Estimates, from a fitted model

# ML-estimated Debye temperature θ_D [K]; ML-estimated total thermal conductivity [W/(m K)]; ML-estimated highest zone-center phonon frequency [cm⁻¹]; ML-estimated melting temperature [K]
YPdP = 323, 3.08, 280, 1852
ScBr3 (scandium(III) bromide) = 165, 1.70, 280, 1009
DyB2Os3 = 347, 13.0, 610, 2653
ZrPt2Sn2 = 201, 13.2, 210, 1595
LaCe1.73P0.27Ni2 = 164, 1.82, 250, 1062
Zn3Cu3Sb4F6 = 235, 10.6, 340, 852
HfIr2 (Fd-3m, #227) = 289, 11.3, 230, 2829
BiSe2 = 150, 1.05, 250, 925
La3Fe29Si4B10 = 484, 8.2, 600, 1653
LuPd1.24Pt0.76Sn = 230, 13.0, 190, 1751
Sn2Pt3 = 235, 22.7, 210, 1449
AuGd2Ge3 = 260, 9.4, 220, 1532
GaMoPt = 314, 11.5, 250, 1566
TaI = 132, 2.59, 200, 1323
Al2AgCl = 285, 24.9, 320, 823
TiIr0.8SbOs0.2 = 290, 7.3, 250, 1855
Fe3Bi1.99Te0.01 = 210, 5.3, 230, 1119
Cu3AgN = 291, 1.77, 540, 1107
CoRe2SiC = 368, 11.4, 670, 1894
Mn0.051Fe0.969S = 306, 4.56, 370, 1387
LaPt3Si0.9Sn0.1 = 244, 11.8, 330, 1808
ZrBeMo = 367, 21.8, 490, 1840
SbLaPd2 = 192, 9.7, 160, 1556
CeP2 (cerium diphosphide) = 344, 2.96, 380, 1757
SnFe3Ge2 (P6/mmm) = 368, 7.7, 310, 1303
Ho4Ag2Sn5 = 241, 12.8, 180, 1468
LuNiAs2 (P4/nmm, #129) = 265, 10.6, 250, 1505
Sr5I2F8 = 260, 2.17, 350, 1373
YNbSn2Pd2 = 302, 3.23, 220, 1558
Mn2.66Rh3.5Pd1.5B2 = 341, 14.4, 520, 1527
Ba0.42Ni4P7.38Pd4.62 = 339, 12.0, 430, 1282
KAl0.99Ga0.01Ge = 265, 3.41, 350, 1055